According to ML-r²SCAN with hybrid band edges, the amorphous B<sub>0.6</sub>Ba<sub>0.4</sub>O<sub>1.11</sub>N<sub>0.12</sub>/Ge interface (remark: a learned potential made the glass; this method failed a lab check) has an electron tunneling barrier of 2.90 eV.

According to ML-r²SCAN with hybrid band edges, the amorphous B<sub>0.9</sub>La<sub>0.1</sub>O<sub>1.29</sub>N<sub>0.14</sub>/SiGe interface (remark: a learned potential made the glass; this method failed a lab check) has an electron tunneling barrier of 3.56 eV.

At the ML-r²SCAN with hybrid band edges level, the amorphous Nd<sub>0.7</sub>Al<sub>0.3</sub>O<sub>1.09</sub>N<sub>0.27</sub>/4H-SiC interface (remark: a learned potential made the glass; this method failed a lab check; 4f levels left out) shows an electron tunneling barrier of 0.16 eV.

According to ML-r²SCAN with hybrid band edges, the amorphous Dy<sub>0.8</sub>Zr<sub>0.2</sub>O<sub>1.6</sub>/4H-SiC interface (remark: a learned potential made the glass; this method failed a lab check; 4f levels left out) has an electron tunneling barrier of 0.01 eV.

At the ML-r²SCAN with hybrid band edges level, the amorphous In<sub>2</sub>Nb<sub>2</sub>O<sub>5</sub>/monolayer MoS<sub>2</sub> interface (remark: a learned potential made the glass; this method failed a lab check) shows an electron tunneling barrier of 0.66 eV.

According to ML-r²SCAN with hybrid band edges, the amorphous SiN<sub>0.36</sub>O<sub>1.45</sub>/monolayer MoTe<sub>2</sub> interface (remark: a learned potential made the glass; this method failed a lab check) has an electron tunneling barrier of 2.18 eV.

According to ML-r²SCAN with hybrid band edges, amorphous Ge0.6Ga0.4O1.8 on GaN (remark: a learned potential made the glass; this method failed a lab check) has an electron tunneling barrier of 0.82 eV.

According to ML-r²SCAN with hybrid band edges, the amorphous B<sub>0.7</sub>Ti<sub>0.3</sub>O<sub>1.2</sub>N<sub>0.3</sub>/GaN interface (remark: a learned potential made the glass; this method failed a lab check) has an electron tunneling barrier of 1.78 eV.

At the ML-r²SCAN with hybrid band edges level, amorphous Si0.6Pr0.4O1.8 on 4H-SiC (remark: a learned potential made the glass; this method failed a lab check; 4f levels left out) shows an electron tunneling barrier of 1.91 eV.

At the ML-r²SCAN with hybrid band edges level, amorphous Hf0.9Si0.1O2 on GaN (remark: a learned potential made the glass; this method failed a lab check) shows an electron tunneling barrier of 2.10 eV.

According to ML-r²SCAN with hybrid band edges, the amorphous Al<sub>0.7</sub>Sn<sub>0.3</sub>O<sub>1.2</sub>N<sub>0.3</sub>/GaN interface (remark: a learned potential made the glass; this method failed a lab check) has an electron tunneling barrier of 0.26 eV.

According to ML-r²SCAN with hybrid band edges, amorphous GaScO3 on Ga2AsP (remark: a learned potential made the glass; this method failed a lab check) has an electron tunneling barrier of 0.76 eV.

According to ML-r²SCAN with hybrid band edges, the amorphous Ta<sub>0.8</sub>Sn<sub>0.2</sub>O<sub>2.4</sub>/InAlAs<sub>2</sub> interface (remark: a learned potential made the glass; this method failed a lab check) has an electron tunneling barrier of 0.86 eV.

According to ML-r²SCAN with hybrid band edges, amorphous Zr0.7Sr0.3O1.24N0.31 on 4H-SiC (remark: a learned potential made the glass; this method failed a lab check) has an electron tunneling barrier of 0.11 eV.

At the ML-r²SCAN with hybrid band edges level, the amorphous Ge<sub>0.6</sub>Mg<sub>0.4</sub>O<sub>1.6</sub>/4H-SiC interface (remark: a learned potential made the glass; this method failed a lab check) shows an electron tunneling barrier of 0.05 eV.

According to ML-r²SCAN with hybrid band edges, amorphous B0.6Ti0.4O1.7 on Ge (remark: a learned potential made the glass; this method failed a lab check) has an electron tunneling barrier of 1.89 eV.

At the ML-r²SCAN with hybrid band edges level, the amorphous La<sub>0.6</sub>Zr<sub>0.4</sub>O<sub>1.7</sub>/GaN interface (remark: a learned potential made the glass; this method failed a lab check) shows an electron tunneling barrier of 1.72 eV.

According to ML-r²SCAN with hybrid band edges, the amorphous Nb<sub>0.6</sub>La<sub>0.4</sub>O<sub>2.1</sub>/GaN interface (remark: a learned potential made the glass; this method failed a lab check) has an electron tunneling barrier of 1.27 eV.

According to ML-r²SCAN with hybrid band edges, the amorphous Ba<sub>0.6</sub>Zr<sub>0.4</sub>O<sub>1.4</sub>/4H-SiC interface (remark: a learned potential made the glass; this method failed a lab check) has an electron tunneling barrier of 0.10 eV.

At the ML-r²SCAN with hybrid band edges level, the amorphous AlGaO<sub>3</sub>/monolayer WSe<sub>2</sub> interface (remark: a learned potential made the glass; this method failed a lab check) shows an electron tunneling barrier of 0.14 eV.

At the ML-r²SCAN with hybrid band edges level, amorphous Sc0.9Hf0.1O1.55 on GaN (remark: a learned potential made the glass; this method failed a lab check) shows an electron tunneling barrier of 1.70 eV.

At the ML-r²SCAN with hybrid band edges level, amorphous Si0.7Dy0.3O1.85 on GaN (remark: a learned potential made the glass; this method failed a lab check; 4f levels left out) shows an electron tunneling barrier of 3.29 eV.

According to ML-r²SCAN with hybrid band edges, the amorphous Zr<sub>0.3</sub>Tb<sub>0.7</sub>O<sub>2</sub>/GaAs interface (remark: a learned potential made the glass; this method failed a lab check; 4f levels left out) has an electron tunneling barrier of 1.90 eV.

At the ML-r²SCAN with hybrid band edges level, the amorphous Ho<sub>0.6</sub>Ba<sub>0.4</sub>O<sub>1.11</sub>N<sub>0.12</sub>/GaN interface (remark: a learned potential made the glass; this method failed a lab check; 4f levels left out) shows an electron tunneling barrier of 1.02 eV.